Estimated by a model fitted to DFT

estimated HSE06 run on ferroelectric orthorhombic HfO2, Mg_Hf-S_O complex finished: binding energy (positive if they attract) (Mg_Hf(-2) + S_O(+2) → Mg_Hf–S_O(0)) = 1.79 eV
ML-estimated HSE06 run on alpha-quartz SiO2, nearest-neighbor pair of a Na atom at an interstitial site and a Cu atom at an interstitial site (remark: shallow levels aren't counted) finished: (0/-2) level measured from the valence band maximum = 7.69 eV
ML-HSE06 run on 4H-SiC, Ti substituting for Si in the first coordination shell of one Au atom in place of a host C atom finished: defect-pair binding energy for Au_C(-2) + Ti_Si(0) → Au_C–Ti_Si(-2) = 1.12 eV
ML-predicted HSE06 run on C (space group Fd-3m), complex of Au substituting for C and Ge replacing a C atom (remark: shallow levels aren't counted) finished: ε(0/-1) − E_V = 2.03 eV
ML-estimated HSE06 run on SnO (space group P4/nmm), migration of interstitial N, tetragonal, charge 0 finished: kinetic barrier to long-range diffusion = 1.41 eV
ML-estimated HSE06 run on 2H-WSe2 (space group P63/mmc), nearest-neighbour configuration of the Li-on-W substitution and N occupying one Se site finished: binding energy with the Fermi level at the valence band's top = 0.61 eV
estimated HSE06 run on wurtzite GaN (space group P63mc), Be on Ga's site next to K on Ga's site finished: complex binding energy for total charge -1 = 1.04 eV
ML-predicted HSE06 run on diamond cubic Si (space group Fd-3m), Fe atom at an interstitial site beside As on the Si site (remark: shallow levels aren't counted) finished: thermodynamic charge transition level (+1/0) from the valence band = 1.05 eV
ML-predicted HSE06 run on wurtzite AlN, single Li interstitial in the first coordination shell of the Li interstitial finished: binding energy of the pair in charge state 0 = 1.48 eV
ML-HSE06 run on zinc-blende BN, interstitial Li and W on the B sublattice on neighbouring sites finished: pair binding energy for a Fermi level at mid-gap = -0.05 eV
surrogate r2SCAN run on ZrO2 (space group P21/c), Ba migration by the interstitial mechanism, monoclinic, charge +2 finished: migration barrier = 2.08 eV
ML-HSE06 run on CdTe (space group F-43m), P migration by the interstitial mechanism, zinc-blende, charge -1 finished: migration barrier = 0.81 eV
ML-HSE06 run on alpha-aluminum(III) oxide (space group R-3c, no. 167), germanium dopant on an aluminum site adjacent to vanadium at an interstitial site finished: pairing energy for neutral pair from neutral constituents (> 0 is attractive) = 2.78 eV
surrogate r2SCAN run on BeO, C_O–V_O pair with charge 0, wurtzite finished: long-range migration barrier = 3.31 eV
estimated HSE06 run on zinc-blende GaAs (space group F-43m), Ga on As's site next to Mo on Ga's site finished: charge-neutral pair binding energy = 1.87 eV
surrogate HSE06 run on bulk 2H-MoS2, single Be interstitial adjacent to a single K interstitial finished: neutral-state association energy = 0.25 eV
surrogate HSE06 run on tetragonal SrTiO3, N on O's site next to Zn on Ti's site (remark: shallow levels aren't counted) finished: thermodynamic charge transition level (+2/0) from the valence band = 1.69 eV
ML-estimated HSE06 run on sphalerite (ZnS), Be interstitial and Ag occupying one Zn site on neighbouring sites finished: neutral-state association energy = 2.44 eV
ML-estimated HSE06 run on germanium, complex of Si at a Ge site and an extra, interstitial Fe atom finished: complex binding energy for total charge 0 = 0.09 eV
ML-r2SCAN run on hafnon, HfSiO4, Mn_i in the +4 charge state finished: diffusion barrier = 0.77 eV
estimated HSE06 run on InGaZnO4 (space group P2/m), F_O substitution next to Re on the Zn site, an ordered alloy (remark: shallow levels aren't counted) finished: +3/+2 level relative to the VBM = 2.21 eV
estimated r2SCAN run on rock-salt ZrN, Hf(N) diffusing via V(N) finished: activation energy for migration = 3.95 eV
ML-predicted HSE06 run on bixbyite In2O3, nearest-neighbor pair of a V_In vacancy and S on the O site finished: binding energy (positive if they attract) (S_O(+2) + v_In(0) → S_O–v_In(+2)) = 4.68 eV
ML-HSE06 run on β-Ga2O3, Li_i interstitial beside a Mo_Ga substitution (remark: shallow levels aren't counted) finished: E(+4/+3) − E_VBM = 1.05 eV